SrGe7Mo2O15 (C2/c) (at a temperature of 300 K) was studied in ML-r2SCAN+U, where its κ_lat without phonon-isotope scattering equals 2.3 W/(m·K).
non-crystalline (Al2O3)0.835(ZnO)0.165 was studied in ML-r2SCAN+rVV10 (remark: a learned potential made the glass), where its ΔE_form equals -3.1 eV/atom.
Within ML-DFT-r2SCAN, Np3MnRb4O12 (Im-3m) is found to have a conduction-band effective mass of 4 m₀.
Within ML-DFT-r2SCAN, BaN2 (I4/mmm) is found to have an average linear thermal expansion coefficient at 300 K of 18 ppm/°C.
Within ML-r2SCAN+rVV10, a tetragonal Zr3GeO8 (001)/cubic ZnS (100) junction (remark: this method failed a lab check) is found to have a work per unit area to separate the interface into two free surfaces of 1.0 J/m².
Ca(i) migration in Ga4CaO7 (C2/c) (ion charge: 2, path: the easiest) was studied in ML-HSE06 on a learned potential's paths, where its E_mig equals 0.7 eV.
a TlTaTi2(1 1 0) slab (Fm-3m) was studied in ML-DFT-r2SCAN, where its workfunction equals 4.4 eV.
Within ML-DFT-r2SCAN, a PtMn3Te8(01-12) slab (R-3m) is found to have a workfunction of 5.1 eV.
Within ML-DFT-HSE06, Fe3Sn2O3S2 (Pbam) is found to have a high-frequency dielectric constant ε_∞ of 7.4.
Within ML-DFT-r2SCAN, Ta4Li6KB16 (P6/mmm) is found to have a plasma energy of 3.6 eV.
Within ML-DFT-r2SCAN, a C2AsP(1 1 0) slab (I-42d) is found to have a surface energy γ of 1.5 J/m².
non-crystalline (SiO2)0.83(Y2O3)0.123(Ta2O5)0.047 was studied in ML-DFT-HSE06 (remark: a learned potential made the glass), where its predicted energy gap including band tails equals 5.5 eV.